Approximate values from a learned model for materials that may not exist.

Formula, Space group, Method, Result
Cs4 Nb4 O15 Sr2 Tl2, #65, ML-r2SCAN, energy of formation -2.59 eV/atom
F12 La3 Mg1 Zr4, #1, ML-r²SCAN+U, hole mass 3.8 m_e
Ag2 Mg1 Si1 Te4, #33, ML-r²SCAN+rVV10, hole mass 0.72 m_e
Sb3 Te5, #166, ML-r²SCAN+rVV10, shear modulus 15.0 GPa